crystal & space group & method & result \\
\hline
SrP2O4 & C2 & ML-r2SCAN and r2SCAN+rVV10 & electronic dielectric constant 2.86 \\
triclinic Na$_{3}$ScVN$_{3}$O$_{13}$ & No. 2 & ML-DFT-HSE06 & electronic dielectric constant 2.62 \\
monoclinic Ga$_{11}$HgSbTe$_{6}$Se$_{6}$ & No. 9 & ML-DFT-r2SCAN & electronic dielectric constant 9.3 \\
Sr2ThGe2Pd2S10 & P21 & ML-DFT-HSE06 & electronic dielectric constant 5.92 \\
rocksalt-derived Mg$_{2}$NbN$_{3}$ & No. 12 & ML-DFT-HSE06 & electronic dielectric constant 7.49 \\
tetragonal RaCa$_{2}$Ti$_{2}$H$_{14}$ & No. 139 & ML-DFT-r2SCAN & electronic dielectric constant 5.05 \\
monoclinic Pb$_{2}$SnO$_{6}$ & No. 12 & ML-DFT-r2SCAN & r2SCAN-calculated ε$_{inf}$ 5.56 \\
orthorhombic Rb$_{2}$Te$_{2}$O$_{7}$ & No. 61 & ML-DFT-HSE06 & electronic dielectric constant 3.10 \\
orthorhombic AgFeO(SeO$_{3}$) & No. 62 & ML-DFT-HSE06 & electronic dielectric constant 4.69 \\
KRbFeC4O4 & P21 & ML-DFT-r2SCAN & r2SCAN-calculated ε$_{inf}$ 2.68 \\
orthorhombic BiScO$_{3}$ & No. 54 & ML-DFT-r2SCAN & r2SCAN-calculated ε$_{inf}$ 4.80 \\
triclinic Sr$_{4}$Al$_{4}$ZnSb$_{6}$ & No. 2 & ML-r2SCAN and r2SCAN+rVV10 & electronic dielectric constant 11.9 \\
monoclinic SrCu$_{2}$O$_{2}$ & No. 12 & ML-DFT-HSE06 & electronic dielectric constant 4.32 \\
Cd4Te3S & R3m & ML-DFT-r2SCAN & r2SCAN-calculated ε$_{inf}$ 7.14 \\
monoclinic BiSb$_{15}$Se$_{16}$ & No. 8 & ML-DFT-r2SCAN & r2SCAN-calculated ε$_{inf}$ 21.8 \\
cubic RbSr$_{3}$Mg$_{3}$ScS$_{8}$ & No. 225 & ML-DFT-r2SCAN & r2SCAN-calculated ε$_{inf}$ 4.61 \\
monoclinic Gd$_{2}$Ti$_{2}$Ni$_{2}$Ge$_{4}$O$_{17}$ & No. 14 & ML-r2SCAN+U and HSE06 & electronic dielectric constant 3.90 \\
monoclinic Ni$_{2}$P$_{2}$O$_{7}$ & No. 15 & ML-DFT-HSE06 & electronic dielectric constant 3.04 \\
orthorhombic MgAl$_{2}$SiP$_{4}$ & No. 36 & ML-DFT-r2SCAN & r2SCAN-calculated ε$_{inf}$ 7.63 \\
orthorhombic Nb$_{5}$O$_{12}$F & No. 51 & ML-DFT-HSE06 & electronic dielectric constant 5.08 \\
rhombohedral LaSb$_{3}$O$_{6}$(PO$_{4}$)$_{2}$ & No. 166 & ML-DFT-r2SCAN & r2SCAN-calculated ε$_{inf}$ 3.19 \\
K2Na2Si3SnO10 & R-3m & ML-DFT-HSE06 & electronic dielectric constant 2.55 \\
liberite (Li$_{2}$BeSiO$_{4}$) & - & ML-DFT-HSE06 & electronic dielectric constant 2.61 \\
orthorhombic InNbMoO$_{7}$ & No. 29 & ML-DFT-r2SCAN & r2SCAN-calculated ε$_{inf}$ 4.92 \\